ML estimates for real and hypothetical materials:

Formula & Method & Remark & Work per unit area to separate the interface into two free surfaces [J/m²] \\
\hline
Pnma Bi2S3(100) on Pm-3m CsPbBr3(100) & ML-r²SCAN+rVV10 & this method failed a lab check & 0.3 \\
P42/mnm GeO2(101) on an I4/mmm Sr2TiO4(001) substrate & ML-r²SCAN+rVV10 & this method failed a lab check & 0.9 \\
R-3m RbNdO2(10-14) on a Pm-3m BaSnO3(110) substrate & ML-r²SCAN+rVV10 & this method failed a lab check & 0.7 \\
Fm-3m TaN(100) on a Pnma BaCu2Se2(001) substrate & ML-r²SCAN+rVV10 & this method failed a lab check & 1.6 \\
Imma MgB7(011) on a P63/mmc SrIn2P2(0001) substrate & ML-r²SCAN+rVV10 & this method failed a lab check & 2.1 \\
P63/mmc BN(0001) on a Pm-3m NbIr3(100) substrate, lattice match 3 & ML-r²SCAN+rVV10 & this method failed a lab check & 0.9 \\
Fm-3m YSe(100) on Pa-3 PdSb2(111), fit 2 & ML-r²SCAN+rVV10 & this method failed a lab check & 1.7 \\
Pnma CaTiO3(100) on a Pnma GeSe(001) substrate & ML-r²SCAN+rVV10 & this method failed a lab check & 0.5 \\
Fm-3m K2O(111) on a F-43m InSb(111)A substrate, lattice match 2 & ML-r²SCAN+rVV10 & this method failed a lab check & 0.6 \\
P3121 Te(10-10) on a F-43m SiC(100) substrate & ML-r²SCAN+rVV10 & this method failed a lab check & 2.7 \\
I4/mmm WSi2(110) on a F-43m AlSb(110) substrate & ML-r²SCAN+rVV10 & this method failed a lab check & 1.7 \\
P4/nmm SrHCl(001) on a P-3m1 CaZn2P2(0001) substrate & ML-r²SCAN+rVV10 & this method failed a lab check & 0.4 \\
Fm-3m LiI(110) on a P63mc CdS(10-10) substrate & ML-r²SCAN+rVV10 & this method failed a lab check & 0.4 \\
Fm-3m PbTe(111) on an I-42d CuInSe2(101) substrate & ML-r²SCAN+rVV10 & this method failed a lab check & 0.4 \\
P63/mmc TaS2(0001) on a P63mc ZnO(0001)B substrate, lattice match 2 & ML-r²SCAN+rVV10 & this method failed a lab check & 0.7 \\
R-3m PtCoO2(0001) on a F-43m AlSb(110) substrate & ML-r²SCAN+rVV10 & this method failed a lab check & 4.1 \\
Fm-3m RbI(100) on a Pnma GeSe(100) substrate & ML-r²SCAN+rVV10 & this method failed a lab check & 0.3 \\
Cmcm VB(010) on P-3m1 Ge2Sb2Te5(0001) & ML-r²SCAN+rVV10 & this method failed a lab check & 2.5 \\
Cmc21 BaZnF4(110) on a P63mc BeTe(11-20) substrate & ML-r²SCAN+rVV10 & this method failed a lab check & 1.1 \\
F-43m GaSb(110) on a Fd-3m C(100) substrate & ML-r²SCAN+rVV10 & this method failed a lab check & 2.5 \\
P-43n Ag3PO4(110) on Fd-3m Si(100) & ML-r²SCAN+rVV10 & this method failed a lab check & 2.2 \\
F-43m GaAs(110) on F-43m GaN(100) & ML-r²SCAN+rVV10 & this method failed a lab check & 2.2 \\
P-1 Fe3Al2Si3(001) on a P63/mmc MoTe2(0001) substrate & ML-r²SCAN+rVV10 & this method failed a lab check & 1.0 \\
I41/amd Sn(100) on a Fm-3m RbF(100) substrate, lattice match 2 & ML-r²SCAN+rVV10 & this method failed a lab check & 0.3 \\